A fitted model's guesses for real and hypothetical materials (not first-principles results)

At the ML-r²SCAN+rVV10 with HSE06 band edges level, 1L PbI₂ supported on HfSiS (remark: this method failed a lab check) shows an n-SBH of 0.5 eV.
According to ML-r2SCAN meta-GGA, TiSiZrOx glass (Ti:Si:Zr = 47:33:20) (remark: a learned potential made the glass) has an εs of 15.
According to ML-r2SCAN meta-GGA, YFeO2Te (P21/m) (at 300 K) has an isotopically pure κph of 5 W/m·K.
According to ML-r²SCAN+rVV10, amorphous Sb38Ge7Se55 (remark: a learned potential made the glass) has a Young's modulus (Y) of 20 GPa.
At the ML-r2SCAN meta-GGA level, amorphous SiO₂/HfO₂ with a mixed-oxide dipole layer (75% Sr, 25% Zr) (remark: a learned potential made the glass; this method failed a lab check; the HfO2 is largely crystalline) shows a threshold voltage shift ΔVth of -0.95 V.
According to ML-r2SCAN meta-GGA, Cd₆RuY₂ (P3̄m1, #164) has an ωp of 3.8 eV.
According to ML-r2SCAN meta-GGA, BeCu₂Ni₂Lu (Cmmm, #65) has a resistivity ρ at 300 K of 10 micro-ohm cm.
According to ML-r²SCAN+rVV10 with HSE06 band edges, the TiN(001)–LaOCl(001) interface has an n-SBH of 0.6 eV.
At the ML-r²SCAN+rVV10 level, Fm-3m Pd(111) on F-43m GaSb(100), fit 2 (remark: this method failed a lab check) shows an ideal work of separation (W_sep) of 3.0 J m-2.
At the ML-r²SCAN+rVV10 level, (C₆H₁₂N₁₀)Cl₂ (P1̄, #2) shows a hole mass of 7 mₑ.
According to ML-r2SCAN meta-GGA, the (1 3 0) surface plane of Li₁₂Sr₅GeSi₆Se₂₄ (C2, #5) has a surface energy of 0.4 J m-2.
At the ML-r2SCAN meta-GGA level, GaAg₄Ge (P4/mmm, #123) shows an ωp of 6.9 eV.